Ba3RaCu10I28 in C2/c, Ba and Cu on each other's sites, charge: 0 by ML-r²SCAN => energy to exchange two nearby atoms 1.73 eV
LaYSi in I4/mmm, La and Y on each other's sites, charge: 0 by ML-r²SCAN => energy to exchange two nearby atoms 0.36 eV
MgTiO3 in Pnma, #62, magnesium–titanium anti-site defect pair, charge: 0 by ML-r²SCAN => energy to exchange two nearby atoms 0.89 eV
MgTe3C in Pm-3m, #221, magnesium–tellurium anti-site defect pair, charge: 0 by ML-r²SCAN => energy to exchange two nearby atoms 1.81 eV
Hf2TaO5N in P21/c, Hf and Ta on each other's sites, charge: 0 by ML-r²SCAN => energy to exchange two nearby atoms 0.52 eV
Sr2Cu in Pnma, #62, strontium–copper anti-site defect pair, charge: 0 by ML-r²SCAN => energy to exchange two nearby atoms 2.03 eV
Ge2CoIn in P4/mmm, #123, cobalt–indium anti-site defect pair, charge: 0 by ML-r²SCAN => energy to exchange two nearby atoms 1.79 eV
PbZnO3 in R3c, #161, lead–zinc anti-site defect pair, charge: 0 by ML-r²SCAN => energy to exchange two nearby atoms 0.56 eV
Mg2Ta2O7 in Cmc2_1, #36, magnesium–tantalum anti-site defect pair, charge: 0 by ML-r²SCAN => energy to exchange two nearby atoms 1.29 eV
SZr2Al20 in C2/m, Al and Zr on each other's sites, charge: 0 by ML-r²SCAN => energy to exchange two nearby atoms 1.35 eV
CaMn7O12 in Im-3, #204, calcium–manganese anti-site defect pair, charge: 0 by ML-r2SCAN+U => energy to exchange two nearby atoms 2.21 eV
Lu25Sn12Rh8 in P6_3mc, #186, tin–lutetium anti-site defect pair, charge: 0 by ML-r²SCAN => energy to exchange two nearby atoms 2.39 eV
BaIn2O4 in P2_1/c, #14, barium–indium anti-site defect pair, charge: 0 by ML-r²SCAN => energy to exchange two nearby atoms 1.64 eV
CRuS4 in P2_1/c, #14, carbon–ruthenium anti-site defect pair, charge: 0 by ML-r²SCAN => energy to exchange two nearby atoms 3.68 eV
Sc2GeO5 in C2/c, #15, germanium–scandium anti-site defect pair, charge: 0 by ML-r²SCAN => energy to exchange two nearby atoms 1.85 eV
Sc9AlCu9Au4 in P4/mmm, #123, copper–gold anti-site defect pair, charge: 0 by ML-r²SCAN => energy to exchange two nearby atoms 0.00 eV
γ′-Cu3Al, aluminum–copper anti-site defect pair, charge: 0 by ML-r²SCAN => energy to exchange two nearby atoms 0.46 eV
Na4FeRhO6 in C2, #5, rhodium–sodium anti-site defect pair, charge: 0 by ML-r2SCAN+U => energy to exchange two nearby atoms 1.15 eV
Cu4V2O9 in P2_1, #4, vanadium–copper anti-site defect pair, charge: 0 by ML-r²SCAN => energy to exchange two nearby atoms 2.05 eV
Cs3Ba2PaS6 in C2/m, #12, barium–protactinium anti-site defect pair, charge: 0 by ML-r²SCAN => energy to exchange two nearby atoms 2.15 eV
BaRhInGe in R-3m, #166, rhodium–indium anti-site defect pair, charge: 0 by ML-r²SCAN => energy to exchange two nearby atoms 1.63 eV
ScCo6Sn6 in P6/mmm, #191, scandium–tin anti-site defect pair, charge: 0 by ML-r²SCAN => energy to exchange two nearby atoms 1.18 eV
Y14Hf2Zn40MoPd7 in P4/mmm, Pd and Zn on each other's sites, charge: 0 by ML-r²SCAN => energy to exchange two nearby atoms -0.05 eV
Zr3Al2C in P4_132, #213, aluminum–zirconium anti-site defect pair, charge: 0 by ML-r²SCAN => energy to exchange two nearby atoms 2.52 eV
Sr6SnO8 in P-4m2, #115, strontium–tin anti-site defect pair, charge: 0 by ML-r²SCAN => energy to exchange two nearby atoms 2.38 eV
CsLaIn4I8 in I-4, #82, iodine–lanthanum anti-site defect pair, charge: 0 by ML-r2SCAN+rVV10 => energy to exchange two nearby atoms 3.09 eV
TmRhO3 in Pnma, Rh and Tm on each other's sites, charge: 0 by ML-r²SCAN => energy to exchange two nearby atoms 3.03 eV
Sc3Ni4B4C3 in I4/mmm, B and Ni on each other's sites, charge: 0 by ML-r²SCAN => energy to exchange two nearby atoms 2.63 eV
MgV2In in Fm-3m, #225, indium–magnesium anti-site defect pair, charge: 0 by ML-r²SCAN => energy to exchange two nearby atoms 0.42 eV
WGe in P2_13, #198, tungsten–germanium anti-site defect pair, charge: 0 by ML-r²SCAN => energy to exchange two nearby atoms 3.10 eV
BaAl3Be in P4/nmm, #129, aluminum–beryllium anti-site defect pair, charge: 0 by ML-r²SCAN => energy to exchange two nearby atoms 0.15 eV
SrTa10Sn3Ge3C3 in R-3m, #166, tantalum–tin anti-site defect pair, charge: 0 by ML-r²SCAN => energy to exchange two nearby atoms 3.24 eV